Learned estimates of DFT results.

| crystal | symmetry | functional | d ln μ/d ln V of the magnetic moment μ |
|---|---|---|---|
| LaZrCo4P4 | P4/mmm | ML-DFT (r2SCAN) | 1.39 |
| SrLaCuPO6 | Pc | ML-DFT (r2SCAN) | 0.06 |
| YGa2Co10Cu5 | Cmmm | ML-DFT (r2SCAN) | 0.66 |
| Cr4Ge | I4/m | ML-DFT (r2SCAN) | 1.76 |
| SrV2F12 | P-1 | ML-r2SCAN+U+rVV10 | -0.04 |
| Ni2Os2O7 | Fd-3m | ML-DFT (r2SCAN) | 0.54 |
| Mn3Te4S2 | C2/m | ML-r2SCAN+rVV10 | 0.36 |
| Ca2Mn2Fe3NF3 | C2/m | ML-DFT (r2SCAN) | 0.40 |
| Ba2CuTeS6 | I4/mmm | ML-DFT (r2SCAN) | 0.90 |
| Sr2CrF6 | P21 | ML-r2SCAN+U | 0.00 |
| CuZr2Se4 | Fd-3m | ML-DFT (r2SCAN) | 2.53 |
| CoRh2Pt4 | P4/mmm | ML-DFT (r2SCAN) | 0.85 |